Surrogate-model predictions

- o-hafnium oxide (Pca2₁), tantalum-nitrogen pair (Ta_Hf–Nᵢ): ML-DFT-HSE06 (remark: shallow levels aren't counted) (3+/2+) level relative to the valence band maximum 1.7 eV
- rhombohedral lanthanum aluminate, Mnᵢ migration, q = +3: ML-predicted DFT-HSE06 migration barrier 1.47 eV
- diamond (carbon), nitrogen-lithium pair (N_C–Liᵢ): ML-estimated DFT-HSE06 (remark: shallow levels aren't counted) (2+/+) level relative to the valence band maximum 1.07 eV
- hexagonal lanthanum oxide, sodium-tin pair (NaLa–SnLa): surrogate DFT-HSE06 (remark: shallow levels aren't counted) (+/-) level relative to the valence band maximum 1.13 eV